Surrogate-model predictions

θ-Al2O3, S_O substitutional defect immediately neighbouring N at a site normally held by O by ML-predicted HSE06 (remark: shallow levels aren't counted) -> E(+2/+1) − E_VBM 1.31 eV
silicon, one Al atom in place of a host Si atom in the first coordination shell of the Au-on-Si substitution by ML-HSE06 -> binding energy when E_F lies at the conduction band's bottom 0.31 eV
monoclinic HfO₂ in P2₁/c, H in an interstitial position adjacent to vanadium in an interstitial position by ML-hybrid DFT (HSE06) -> binding energy (positive if they attract) (between neutral defects) 2.4 eV